Predictions of a model fitted to DFT.

[ML-r2SCAN+U, with HSE06's ε∞] LiLa4MgCuPtS10 in C2/c: static k value = 19.9
[ML-r2SCAN meta-GGA] BeS in F-43m: static k value = 6.9
[ML-r2SCAN+rVV10] Sc2PoS2 in Immm: static k value = 20.7
[ML-r2SCAN meta-GGA] K2UTe2O10 in C2/m: static k value = 10.0
[ML-r2SCAN meta-GGA] Ba3ZnN2F2 in Cm: static k value = 22.3
[ML-r2SCAN meta-GGA] Ta3NbGa12O28 in R3m: static k value = 18.3
[ML-HSE06 hybrid DFT] CuSnO3 in R-3: static k value = 9.0
[ML-r2SCAN meta-GGA] Ba2NiThO6 in P21/c: static k value = 24.3
[ML-r2SCAN+U and HSE06] Sn3VO5 in P4mm: static k value = 24.8
[ML-r2SCAN and r2SCAN+rVV10] MgFeAgTeO6 in C2/c: static k value = 12.3
[ML-r2SCAN+U and HSE06] Fr2ZnF6 in Cmcm: static k value = 7.3
[ML-r2SCAN and r2SCAN+rVV10] CdSiSe2S in C2221: static k value = 8.6
[ML-r2SCAN meta-GGA] Y2HfO4(CO3) in P-1: static k value = 14.4
[ML-r2SCAN+U, with HSE06's ε∞] KSrMgFeSi4O12 in C2: static k value = 8.1
[ML-r2SCAN meta-GGA] Ho2O2(WO4) in C2/c: static k value = 16.5
[ML-HSEsol] CuSc3O6 in P-1: static k value = 17.5
[ML-r2SCANh] Hf2MnGe3O12 in P3m1: static k value = 15.6
[ML-r2SCAN meta-GGA] Ca4As2Se in R-3m: static k value = 14.2
[ML-HSE06 hybrid DFT] LaYGa2O6 in P4/mmm: static k value = 50.8
[ML-r2SCAN+U, with HSE06's ε∞] BaNd2CuO5 in Pnma: static k value = 20.9
[ML-r2SCAN meta-GGA] Mg3Ga3BO9 in C2/c: static k value = 8.8
[ML-r2SCAN and r2SCAN+rVV10] K2RaSnTe4 in I-42m: static k value = 9.9
[ML-r2SCAN+U, with HSE06's ε∞] CoSO2(OH)2 in Pm: static k value = 6.51
[ML-r2SCAN and r2SCAN+rVV10] KAg2Cl3 in P21/c: static k value = 7.9